Estimated by a model fitted to DFT

Crystal, Symmetry, Case, Theory, E_bind for Re_Si′′ + Sb_Si^• -> (Re_Si–Sb_Si)′ (energy cost of separating the pair) [eV]
4H-SiC, P63mc, rhenium replacing silicon adjacent to antimony replacing silicon (Re_Si–Sb_Si), estimated DFT-HSE06, 0.88